These calculated values have been blurred a little, so none is exact

approximate r2SCAN gives Ge on the Si site paired with a Si vacancy with charge -2 in SiC (4H, unpaired electrons: 2) a rate-limiting migration barrier (within the (0 0 1) plane) of 2.72 eV.